All results below come from a machine-learned surrogate that estimates what the named method would give; none is a calculation or measurement. Some random noise has been added.

For the work of separation (relaxed separated slabs minus the joined interface, per unit area, with the impurity on its preferred side) for baddeleyite-type HfO2(111) covered first with O at 12.3 atoms per nm² and then with Ir(111) (remark: this method failed a lab check: a work of adhesion's change between two substrates), the ML-r2SCAN+rVV10 value is 0.71 J/m2.
Using ML-HSE06, we find that the pairwise binding energy for the nearest-neighbour configuration of Te occupying one O site and the Li_i defect in Sc2O3 (remark: all defects neutral) is -0.13 eV.
Modelling a pair of adjacent defects in SiGe, ordered as zinc blende (the real alloy is random) comprising the Ba-on-Ge substitution and Mn occupying one Si site with ML-HSE06, one finds that the binding energy (drop in energy from two distant neutral defects to one neutral pair) is about 2.1 eV.
The defect-defect binding energy for an interstitial Pd atom and Nb at an interstitial site side by side in θ-Al2O3 (remark: all defects neutral), according to ML-HSE06, is 1.4 eV.
